## Nd2Gd4Ti2SnO15 [P21]
ML-hybrid DFT (HSE06) results
remark: 4f levels left out
predicted VBM–CBM gap: 4.83 eV

## CdSr₂S₃ [P3̄m1]
ML-DD-RSH-CAM with spin-orbit coupling results
predicted VBM–CBM gap: 3.84 eV